These calculated values have been blurred a little, so none is exact.

Estimated ε(3+/2+) − Ev for Sn on Ga's site next to W on In's site in InGaZnO4 (P2/m, an ordered alloy) (remark: Sn_Ga–W_In(+3) can rearrange into a lower defect; Sn_Ga–W_In(+2) can rearrange into a lower defect) (approximate r2SCAN): about 1.57 eV.
In the case of the O(i)–Sn(In) center in indium gallium zinc oxide (InGaZnO4) (P2/m, no. 10, compositionally ordered alloy) (remark: Sn_In–O_i(-1) is lower with its parts further apart), the ε(+/−) − Ev from approximate HSE06 is 3.09 eV.
For a system consisting of N on O's site next to Y on Hf's site in HfZrO4 (Pc, an ordered alloy) (remark: the host may rearrange around N_O–Y_Hf(+6); N_O–Y_Hf(+6) may not be converged; the host may rearrange around N_O–Y_Hf(+4); N_O–Y_Hf(+4) may not be converged), the approximate PBE0 ε(6+/4+) − Ev is 0.7 eV.
In approximate HSE06, the ε(+/0) − Ev associated with C on B's site next to C on B's site in h-BN (P63/mmc) is about 3.66 eV.
